# Values estimated by a neural network for known or invented materials (not first-principles results)

We ran ML-HSE06 with spin-orbit coupling on Na8CoO5 (space group R-3m) and found that its predicted VBM–CBM gap is 2.62 eV.
When Al16InCu8Ag7S32 (space group Cm) is calculated with ML-r²SCAN, the modulus of elasticity in shear is 28.6 GPa.
We ran ML-r2SCAN+rVV10 on Li20H13AtO2S (space group P-1) and found that its CBM effective mass is 0.76 m_0.
We ran ML-r²SCAN on Ba2SeSO8 (space group P1) and found that its CBM effective mass is 1.06 m_0.